Machine-learning estimates, not calculations

estimated HSE06 predicts that a complex of Hf in place of one B atom and the B vacancy in zinc-blende BAs (remark: shallow levels aren't counted) has a E_C − ε(+1/0) of 1.61 eV.
estimated HSE06 gives an interstitial Ni atom paired with the H_i defect at nearest-neighbour distance in monoclinic HfO2 a Fermi-level-dependent binding energy at mid-gap of -0.12 eV.
estimated HSE06 predicts that the Li interstitial as a nearest neighbour of substitutional Al on the C site in diamond (C) has a binding energy for E_F pinned at mid-gap of 1.92 eV.
ML-HSE06 gives substitutional Zn on the Y site with an interstitial N atom as its nearest neighbour in bixbyite Y2O3 a binding energy (positive if they attract) (Zn_Y(-1) + N_i(+1) → Zn_Y–N_i(0)) of 1.44 eV.
ML-HSE06 predicts that Be in place of one Ga atom paired with La replacing a Ga atom in wurtzite GaN has a binding energy of the pair in charge state +1 of 1.04 eV.
ML-estimated HSE06 predicts that a complex of Be substituting for In and Sn on the In site in bixbyite In2O3 has a binding energy for all-neutral constituents of 1.89 eV.
surrogate r2SCAN gives O-site Te with an adjacent O vacancy in charge state +2 in rutile SnO2 a migration barrier of 2.66 eV.
estimated HSE06 gives the N_Si-F_i pair in 4H-SiC a binding energy with pair and constituents neutral of 3.54 eV.
ML-HSE06 gives an extra Li atom between lattice sites adjacent to substitutional P on the Si site in α-quartz SiO2 (P3221) (remark: shallow levels aren't counted) a transition level above valence band (+2/0) of 4.31 eV.
ML-estimated HSE06 predicts that Au on interstitial sites [-1] in Cu2O (cuprite) has a long-range migration barrier of 0.66 eV.
ML-predicted HSE06 predicts that the Sb interstitial [+1] in HfSiO4 (I41/amd) (zircon-type) has a migration energy of 0.62 eV.
surrogate HSE06 gives Bi on Ge's site next to Y on Ge's site in Ge-I a complex binding energy with E_F at the valence band's top of 0.43 eV.
ML-estimated r2SCAN predicts that the Y_Sc–V_Sc complex, q = -3 in Sc2O3 (bixbyite) has a migration barrier of 2.75 eV.
estimated r2SCAN predicts that Co_int in charge state +1 in tetragonal ZrO2 has a long-range migration barrier of 1.99 eV.
surrogate HSE06 gives carbon in place of one boron atom paired with germanium in place of one boron atom in bulk hexagonal BN an energy lowering upon pairing, C_B(+1) + Ge_B(+1) → C_B–Ge_B(+2) of -0.84 eV.
ML-HSE06 predicts that Mn substituting for Al paired with a H_i interstitial in wurtzite AlN has a binding energy (positive if they attract) (between neutral defects) of 3.09 eV.
ML-HSE06 predicts that a single C atom replacing O with substitutional Sb on the Si site as its nearest neighbour in orthorhombic Si2N2O (remark: shallow levels aren't counted) has a thermodynamic 0/-1 level above the valence band of 3.02 eV.
estimated r2SCAN gives the +1 state of interstitial Br atoms in AlAs (F-43m) (zinc-blende) a migration barrier of 1.22 eV.
surrogate HSE06 gives a complex of As occupying one O site and a single S atom replacing O at nearest-neighbour separation in alpha-quartz GeO2 (P3121) (remark: shallow levels aren't counted) a +3/+2 transition level relative to the CBM (downward) of 4.52 eV.
ML-hybrid DFT (HSE06) gives a pair made of an interstitial vanadium atom and a lithium-on-gallium substitution in zinc blende GaP a binding energy (positive if they attract) (Li_Ga(-2) + vanadium_i(+2) → Li_Ga–vanadium_i(0)) of 2.14 eV.
ML-HSE06 predicts that a complex of the H_i defect and substitutional Fe on the Be site at nearest-neighbour separation in wurtzite BeO has a binding energy, neutral complex from neutral partners of 1.52 eV.
ML-estimated r2SCAN meta-GGA gives vanadium hopping between interstitial positions in β-gallium oxide (C2/m, no. 12) (q = +1) a migration barrier of 0.79 eV.
ML-estimated r2SCAN predicts that As on interstitial sites [-1] in WSe2 (P63/mmc) (bulk 2H) has an energy barrier for diffusion (excluding formation) of 0.99 eV.
surrogate HSE06 predicts that substitutional Mg on the Zr site as a nearest neighbour of the V_O defect in HfZrO4 (Pc) (an ordered alloy) (remark: shallow levels aren't counted) has a ε(-2/-4) above the valence band maximum of 5.45 eV.
ML-HSE06 predicts that a complex of P in place of one Si atom and an Y atom occupying a Si site in β-Si3N4 (remark: shallow levels aren't counted) has a transition level for -2/-4 relative to the VBM of 5.48 eV.
estimated HSE06 predicts that the nearest-neighbour configuration of O substituting for F and a single Ba atom replacing Ca in fluorite CaF2 has a binding energy (positive if they attract) (between neutral defects) of 0.3 eV.
ML-predicted HSE06 gives Zr_int, q = +4 in LaAlO3 (R-3c) (rhombohedral) a migration enthalpy of 2.73 eV.
surrogate HSE06 gives the Cr_i-O_i pair in silicon an energy gain upon Cr_i(0) + O_i(0) → Cr_i–O_i(0) of 0.55 eV.
ML-predicted r2SCAN predicts that interstitial Mo carrying total charge +4 in ZnTe (zinc-blende) has an energy barrier for diffusion (excluding formation) of 1.43 eV.
ML-estimated HSE06 predicts that a Mn atom occupying an Al site paired with an O vacancy in alpha-Al2O3 (R-3c) (remark: shallow levels aren't counted) has a +3/+2 charge-state transition energy above the VBM of 1.13 eV.
ML-estimated HSE06 gives K on In's site next to a vacancy of In in zinc-blende InP a binding energy of the pair in charge state 0 of 1.82 eV.
estimated r2SCAN predicts that the O_Ta-V_Ta pair in rock-salt TaC has a migration barrier of 5.09 eV.